Surrogate-model predictions for real and hypothetical materials (not simulated directly)

the InP/AlAsSb (Sb content 87.5%) interface, strained to InP (001) was studied in ML-HSE06 + SOC (remark: this method failed a lab check), where its VBM of InP relative to AlAs₀.₁₂₅Sb₀.₈₇₅ equals -0.82 eV.
the In₀.₁₂₅Ga₀.₈₇₅As₀.₁₂₅Sb₀.₈₇₅/In₀.₅₆₂₅Ga₀.₄₃₇₅As₀.₉₃₇₅Sb₀.₀₆₂₅ interface, strained to InP (001) was studied in ML-HSE06 + SOC (remark: this method failed a lab check), where its VBM of In₀.₁₂₅Ga₀.₈₇₅As₀.₁₂₅Sb₀.₈₇₅ relative to In₀.₅₆₂₅Ga₀.₄₃₇₅As₀.₉₃₇₅Sb₀.₀₆₂₅ equals 0.69 eV.